These calculated values have been blurred a little, so none is exact

We ran approximate HSE06 hybrid DFT on a pair made of a Zr-on-Y substitution and the O self-interstitial in cubic Y₂O₃ and found that its (-1/+1) level relative to the valence band maximum is 1.86 eV.